Approximate values from a learned model (not simulated directly)

[ML-r2SCAN] TiMo2Cr2 (space group No. 63): N(E_F) with SOC = 0.65 per eV per atom
[ML-r2SCAN] Ba3Ru2VO9 (space group P63/mmc): N(E_F) with SOC = 0.236 per eV per atom
[ML-r²SCAN+rVV10] Sc3SbN (space group No. 194): N(E_F) with SOC = 0.613 per eV per atom
[ML-r2SCAN] Ir2ZnGa (space group P4/mmm): N(E_F) with SOC = 0.231 per eV per atom